* Tc3Ta/amorphous Al2O3 gate stack: ML-r2SCAN (remark: a learned potential made the glass) work of adhesion W_ad for rigid separation 2.38 J/m²
* ZnTe (111)B/SrGeO3 (11-1) heterostructure: ML-r2SCAN+rVV10 with HSE06 band edges VBO (ZnTe relative to SrGeO3) 3.44 eV
* Ru3AlO6 [Cc]: ML-r2SCANh (remark: without LO-TO splitting) highest phonon wavenumber at q = 0 (without LO–TO splitting) 753 cm^-1
* In3PdMg6 [P2_1/m]: ML-r2SCAN+rVV10 ΔH_f -0.24 eV atom⁻¹
* Li (111) on Ca5P3O12F (0001): ML-r2SCAN+rVV10 (remark: this method failed a lab check) work of separation (WoS) 0.73 J/m²
* Sr2OF2 [I4/mmm], v_{O}: ML-r2SCAN with HSE06 band edges (remark: further charges may be stable) transition level ε(+/0) measured from the VBM 3.78 eV
* Sn3ZrB2 [Cm]: ML-r2SCAN estimated VBM–CBM gap 0.00 eV
* a-Fe57B22Mo13Al8: ML-r2SCAN (remark: a learned potential made the glass) formation energy E_f 0.02 eV atom⁻¹